# Neural-network predictions for known or invented materials (not calculations)

[ML-HSE06+SOC] HgMgTe (Hg content 31.25%)/ZnCdTe (Zn content 6.25%) interface, strained to MgTe (110) (remark: this method failed a lab check): valence band offset ΔEv (positive if lower in Zn0.0625Cd0.9375Te) = -0.28 eV
[ML-DD-RSH-CAM] ScLu7Gd8O24 (space group P-1), Mg on the Sc site (Mg_Sc) (remark: further charges may be stable): (0/-) CTL above the VBM = 1.67 eV
[ML-DFT-r2SCAN] Ag3Pd3Ge (space group Fd-3m): shear elastic modulus = 33.7 GPa
[ML-r2SCAN+rVV10] BiLi3O3 (space group P4_2/m): direction-averaged phonon thermal conductivity of the isotopically pure crystal at room temperature from the Boltzmann transport equation with r2SCAN = 3.6 W/(m K)
[ML-DFT-HSE06] IrGaFe2O6 (space group R3): ε∞ = 6.63
[ML-r2SCAN and HSE06] RhYBa3O6 (space group R-3c): ε(0) = 14.3
[an ML model of the study of a defect (r2SCAN+rVV10, against HSE06's band edges)] Cs2As6Te (space group Cm), Fe on the Te site (Fe_Te) (remark: further charges may be stable): ΔHf of the defect at EF = E_VBM + Eg/2 in its most favorable growth limit = 2.46 eV
[ML-r2SCAN+U] Cr3Si4O12 (space group P-1), evaluated at temperature T = 300 K: isotopically pure lattice thermal conductivity = 5.6 W/(m K)
[ML-r2SCAN+rVV10] Ag3PS4(110) [Pmn2_1] grown on BaCO3(100) [Pnma] (remark: this method failed a lab check): interfacial work of separation = 0.48 J m-2
[ML-DFT-r2SCAN] Ta5Sb4/Si(100) metal-semiconductor junction, with Pt segregation: interface energy per unit area = 0.68 J m-2
[ML-r2SCAN+rVV10 with HSE06 band edges] ML h-BN/Ta(100) interface (remark: this method failed a lab check): n-SBH = 1.68 eV
[ML-DFT-r2SCAN] a-Hf–Al–Sr–O (16.4 at.% Hf, 14.1 at.% Al, 7.6 at.% Sr and 61.8 at.% O) (remark: a learned potential made the glass): static relative permittivity = 13.5